Output of a DFT surrogate for possibly hypothetical materials

ML-r2SCAN+rVV10 run on platinum telluride PtTe5 (space group C2/m), (1 0 -1) face finished: surface energy per unit area = 0.3 J m⁻²